# Learned estimates of DFT results

ML-r2SCAN+rVV10 run on 1L-GaTe/NiSi2 (110) finished: ideal work of separation (unrelaxed) = 0.34 J/m²
ML-r2SCAN run on amorphous Si40Ge24Se25S11 (remark: a learned potential made the glass) finished: εs = 12.5
ML-r2SCAN+rVV10 with HSE06 band edges run on c-BN (110)/trigonal La2O3 (0001) interface finished: barrier height for holes going from BN to La2O3 = 0.41 eV
ML-r2SCAN run on YPd3 in contact with Si (111), with segregated Cl finished: interface energy = -0.25 J/m²
ML-r2SCAN run on Ba1 Sb11(2 1 0) surface (#141) finished: work function = 4.14 eV
ML-r2SCAN with HSE06's shift run on Si0.76B0.24O1.34N0.36 glass (remark: a learned potential made the glass; this method failed a lab check) finished: predicted Tauc optical gap = 5.76 eV
ML-r2SCAN run on B36 P1 Sc17(0001) surface (#166) finished: work function = 4.93 eV
ML-PBE0 run on Ba2 Ge1 Nd6 O13 (#4) finished: ε∞ = 3.76